Learned estimates of DFT results for materials that may not exist

With ML-r2SCAN+rVV10 with HSE06 band edges, we obtain for P63/m AcBr3(10-10) on Fd-3m Ge(111) a VBM of the film relative to the substrate of -3.04 eV.
Calculations on the tetragonal Cu₂ZnGeSe₄ (001)/post-perovskite CaPtO₃ (011) heterojunction with ML-r2SCAN+rVV10 with HSE06 band edges yield a VBM of the film relative to the substrate of 1.08 eV.
Calculations on the (1 0 1) face of BaCa₄Co₂N₄ (barium calcium cobalt nitride) [P4/ncc] with ML-r2SCAN+rVV10 yield a surface formation energy of 1.03 J/m².
Calculations on the neutral lead vacancy in PbNa₃S₄ (lead sodium sulfide) [I4̄2m] (Pb-rich conditions) with ML-r²SCAN yield a defect formation energy of 2.42 eV.
With ML-HSE, we obtain for RbPbCl₃ (rubidium lead chloride) [Cmcm] an estimated VBM–CBM gap of 3.99 eV.
With ML-r2SCAN+U, we obtain for MgRh₂O₄ (magnesium rhodium oxide) [I4₁/amd] (remark: without LO-TO splitting) a highest optical phonon frequency at Γ of 629 1/cm.
Calculations on Zr₅₅B₂₅W₂₀ glass with ML-r²SCAN (remark: a learned potential made the glass; the modulus is about 15% above a fully relaxed glass's) yield a Young modulus of 121 GPa.
Calculations on Nb₈AlC₄ (niobium aluminum carbide) [C2/m] with ML-r²SCAN yield a ρ(300 K) of 79 μΩ-cm.
With ML-r2SCAN+rVV10, we obtain for 75.8SiO₂-15.5Al₂O₃-5.6P₂O₅-3.1B₂O₃ glass (mol%) (remark: a learned potential made the glass) a mass per unit volume of 2.30 g cm⁻³.
Calculations on Lu₂V₄CrS₁₁ (lutetium vanadium chromium sulfide) [P2₁/c] with ML-r²SCAN yield a static dielectric constant of 19.3.
Calculations on the (10-3) surface of Zn9O10 [P-1] with ML-RPBE yield an Ead of H using RPBE of -0.71 eV.
With ML-r²SCAN, we obtain for SrRh₂B₂ (strontium rhodium boride) [Fddd] a ρ(300 K) of 35.9 μΩ-cm.